| Crystal | Method | Free energy of segregation to grain boundaries [eV] |
|---|---|---|
| Ta host with Zn solute at T = 450 K | ML-r²SCAN | -0.79 |
| Ca in Al at 800 K | ML-r²SCAN | -1.06 |
| Rh in Pt at 900 K | ML-r²SCAN | 0.06 |
| Al host with Ca solute at T = 700 K | ML-r²SCAN | -1.07 |
| Ru host with In solute at T = 600 K | ML-r²SCAN | -0.74 |
| Ta host with Cr solute at T = 400 K | ML-r²SCAN | -0.63 |
| Ti host with Co solute at T = 900 K | ML-r²SCAN | -0.65 |
| Co host with B solute at T = 550 K | ML-r²SCAN | -1.47 |
| W host with Mg solute at T = 600 K | ML-r²SCAN | -0.77 |
| Ir in Ti at 650 K | ML-r²SCAN | -0.53 |
| Mo host with Co solute at T = 550 K | ML-r²SCAN | -1.06 |
| Mn in Cu at 800 K | ML-r²SCAN | -0.23 |
| Mo host with Cl solute at T = 600 K | ML-r²SCAN | -2.25 |
| Pt host with S solute at T = 750 K | ML-r²SCAN | -1.17 |
| P in hcp Co at 750 K | ML-r²SCAN | -0.77 |
| Sr in Rh at 900 K | ML-r²SCAN | -1.80 |
| Ta in Al at 550 K | ML-r²SCAN | -0.32 |
| Sn in Al at 550 K | ML-r²SCAN | -0.67 |
| Cu host with Sn solute at T = 800 K | ML-r²SCAN | -0.60 |
| In in Ag at 850 K | ML-r²SCAN | -0.11 |
| Ti host with P solute at T = 800 K | ML-r²SCAN | -0.66 |
| Cu host with Ga solute at T = 800 K | ML-r²SCAN | -0.22 |
| Ag host with O solute at T = 600 K | ML-r²SCAN | -0.36 |
| Ni host with Cr solute at T = 400 K | ML-r²SCAN | -0.20 |